Properties predicted by machine learning for real and hypothetical materials (not calculations)

When SrPbTe2(10-14) surface in R-3m is calculated with ML-r2SCAN+rVV10, the IP is 4.76 eV. We ran ML-r2SCAN on Np3Ge4Sb8Te24 in I4mm (remark: without LO-TO splitting) and found that its ω_max(Γ) is 194 cm-1. When Cu(110) on Y2O3(110) is calculated with ML-r2SCAN+rVV10 with HSE06 band edges (remark: this method failed a lab check), the n-type barrier height is 1.86 eV. We ran ML-r2SCAN on ErZn11Ga(110) surface in C2/m and found that its γ_surf is 1.11 J m-2. When Mg5Zn6 in P3m1 is calculated with ML-r2SCAN, the ħω_p is 5.45 eV. When PtCoO2(0001) on OsSi(100) is calculated with ML-r2SCAN+rVV10 with HSE06 band edges (remark: this method failed a lab check), the n-type barrier height is 0.76 eV. We ran ML-r2SCAN on amorphous SiO2/HfO2 with an oxide layer of 75% Sc and 25% Ge (remark: a learned potential made the glass; this method failed a lab check; the HfO2 is largely crystalline) and found that its gate threshold voltage shift is -0.119 V. We ran ML-r2SCAN on V_Te^× in LiMn9Te10 in P-1 (in the tellurium-rich limit) and found that its E_f is 2.23 eV. When O5CuIn3 in P-62m is calculated with ML-PBEsol, the estimated E_gap is 0.00 eV. When Ge0.875Sn0.125/Si0.75Ge0.25 on Si0.5Ge0.5(001) is calculated with ML-HSE06 + SOC (remark: this method failed a lab check), the valence band offset of Ge0.875Sn0.125 with respect to Si0.75Ge0.25 is 0.93 eV. We ran ML-HSE06 on Al on Be's site in Cu2BeSnTe4 in I-4 (remark: further charges may be stable) and found that its (0/1+) thermodynamic transition level above the valence band edge is 0.78 eV. When amorphous La0.7Ba0.3O1.35 on 4H-SiC is calculated with ML-r2SCAN with hybrid band edges (remark: a learned potential made the glass; this method failed a lab check), the electron injection barrier is -0.20 eV. When the Pd(100)/ML MoSi2N4 contact is calculated with ML-r2SCAN+rVV10, the unrelaxed work of adhesion is 0.70 J m-2. When La3YMg4GaCu3 in I-4 is calculated with ML-r2SCAN, the ħω_p is 2.28 eV. When CuSn3As4(010) surface in Cmmm is calculated with ML-r2SCAN+rVV10, the γ_surf is 0.58 J m-2. We ran ML-r2SCAN with HSE06 band edges on InAlAs2(001) contacted by Pt5Ga3 (remark: this method failed a lab check) and found that its n-type barrier height is 0.62 eV. We ran ML-r2SCAN on TiV2Ir(116) surface in P42/mmc and found that its γ_surf is 2.87 J m-2. We ran ML-r2SCAN on Bi in dilute solid solution in body-centered cubic titanium and found that its solution enthalpy referenced to the pure solute element is -0.63 eV. When amorphous Si0.48La0.24Ta0.21Ti0.07O1.985 is calculated with ML-r2SCAN (remark: a learned potential made the glass), the E_form is -3.14 eV atom⁻¹. We ran ML-r2SCAN on MnFeMo4O12 in P-1 (at a temperature of 300 K) and found that its lattice thermal conductivity without isotope scattering is 3.5 W/m·K. When Zr in dilute solid solution in Ge (germanium) in Fm-3m is calculated with ML-r2SCAN, the solution enthalpy referenced to the pure solute element is 0.37 eV. We ran ML-r2SCAN with HSE06's shift on amorphous As0.62Se0.38 (remark: a learned potential made the glass; this method failed a lab check) and found that its estimated Tauc optical gap is 1.24 eV. When Zr7AlVN9 in P4/mmm is calculated with ML-r2SCAN, the G is 158 GPa. When RbCdAu3(CN)6 in P312 is calculated with ML-r2SCAN (remark: without LO-TO splitting), the ω_max(Γ) is 2303 cm-1.